Estimated by a model fitted to DFT

surrogate HSE06 run on tetragonal SrTiO3 [I4/mcm], Ge on Ti's site next to O on Ti's site finished: E_bind for Ge_Ti[0] + O_Ti[−2] ⇌ (Ge_Ti-O_Ti)[−2] (isolated defects minus complex) = 0 eV
surrogate HSE06 run on beta-Ga₂O₃, Ba_Ga-Sn_Ga associate finished: E_bind for Fermi level at the host's own trapped hole's level (isolated defects minus complex) = -0.58 eV
ML-estimated HSE06 run on m-HfO₂, As_Hf-Beᵢ associate finished: E_bind for As_Hf[+1] + Beᵢ[+2] ⇌ (As_Hf-Beᵢ)[+3] (isolated defects minus complex) = 0.18 eV
ML-estimated HSE06 run on 4H-SiC, Ga_C-Feᵢ associate finished: E_bind for neutral pair from neutral constituents (isolated defects minus complex) = 1.92 eV
estimated HSE06 run on α-Al2O3 [R-3c], interstitial Al next to interstitial O finished: E_bind for Alᵢ[+1] + Oᵢ[−2] ⇌ (Alᵢ-Oᵢ)[−1] (isolated defects minus complex) = 1.94 eV
ML-HSE06 run on diamond cubic Si [Fd-3m], Ba on Si's site next to interstitial Na finished: E_bind for Ba_Si[+1] + Naᵢ[+1] ⇌ (Ba_Si-Naᵢ)[+2] (isolated defects minus complex) = 0.27 eV
ML-predicted HSE06 run on bixbyite In₂O₃, F_O-La_In associate finished: E_bind for neutral pair from neutral constituents (isolated defects minus complex) = 0.16 eV
surrogate HSE06 run on alpha-quartz SiO₂, Ag_Si-Kᵢ associate finished: E_bind for neutral pair from neutral constituents (isolated defects minus complex) = 7.9 eV
surrogate HSE06 run on β-Si₃N₄, Cd_Si-Li_Si associate finished: E_bind for Cd_Si[−1] + Li_Si[−1] ⇌ (Cd_Si-Li_Si)[−2] (isolated defects minus complex) = 0.54 eV
surrogate HSE06 run on rutile SnO2 [P42/mnm], C on O's site next to Ga on Sn's site finished: E_bind for E_F at the CBM (isolated defects minus complex) = 0.8 eV
ML-HSE06 run on monoclinic ZrO2 [P21/c], B on Zr's site next to La on Zr's site finished: E_bind for B_Zr[−1] + La_Zr[−1] ⇌ (B_Zr-La_Zr)[−2] (isolated defects minus complex) = 0.65 eV
estimated HSE06 run on wurtzite AlN, Mn_Al-Na_Al associate finished: E_bind for Mn_Al[+2] + Na_Al[0] ⇌ (Mn_Al-Na_Al)[+2] (isolated defects minus complex) = 0.62 eV
estimated HSE06 run on zinc blende BAs, Ga_As-Nᵢ associate finished: E_bind for E_F at the VBM (isolated defects minus complex) = 1.42 eV
ML-predicted HSE06 run on HfZrO₄ [Pc], Ta_Hf-Kᵢ associate, an ordered alloy finished: E_bind for Ta_Hf[−3] + Kᵢ[−1] ⇌ (Ta_Hf-Kᵢ)[−4] (isolated defects minus complex) = 0.99 eV
ML-predicted HSE06 run on diamond-cubic Ge [Fd3̄m], Beᵢ-Kᵢ associate finished: E_bind for Beᵢ[0] + Kᵢ[+1] ⇌ (Beᵢ-Kᵢ)[+1] (isolated defects minus complex) = 0.46 eV
estimated HSE06 run on wurtzite ZnO [P63mc], Mo on Zn's site next to interstitial F finished: E_bind for Mo_Zn[+3] + Fᵢ[−1] ⇌ (Mo_Zn-Fᵢ)[+2] (isolated defects minus complex) = 1.66 eV